Neural-network predictions for possibly hypothetical materials

| Compound | Symmetry | System | Functional | Remark | Transition level ε(0/1-) measured from the VBM [eV] |
|---|---|---|---|---|---|
| Y6As4O15 | P-1 | O vacancy | ML-HSE06 | further charges may be stable | 3.60 |
| orthorhombic InLiSe2 | - | point defect Fe_In | ML-r2SCAN+rVV10 with HSE06 band edges | further charges may be stable | 1.86 |
| strontium bismuth oxide Sr2Bi2O5 | P21/m | point defect F_O | ML-r2SCAN with HSE06 band edges | further charges may be stable | 2.87 |
| zirconium tin fluoride ZrSnF6 | P2/c | point defect Mg_F | ML-HSE06 | further charges may be stable | 3.71 |